# Output of a DFT surrogate for materials that may not exist

ML-DFT (r2SCAN) predicts that the Th-Cu-Ga compound ThCu₄Ga [F4̄3m] has a θ_Debye of 281 K. ML-DFT (r2SCAN) gives Y3ScAl2Ag4 [Pmmm] a θ_Debye of 266 K.